Surrogate-model predictions

trigonal Ti3O(0001)/cubic Li2O(111) was studied in ML-predicted r2SCAN+rVV10 (remark: this method failed a lab check: work of separation), where its ideal work of separation equals 1.06 J/m2.
Within ML-predicted r2SCAN+rVV10, orthorhombic TiB(101)/orthorhombic CaAg(111) is found to have an ideal work of separation of 2.31 J/m2.
hexagonal CrSi2(10-10)/tetragonal HfSiO4(101) was studied in ML-predicted r2SCAN+rVV10, where its ideal work of separation equals 1.77 J/m2.
Within ML-predicted r2SCAN+rVV10, trigonal Ge2Sb2Te5(0001)/hexagonal CdSe(10-10) is found to have an ideal work of separation of 0.34 J/m2.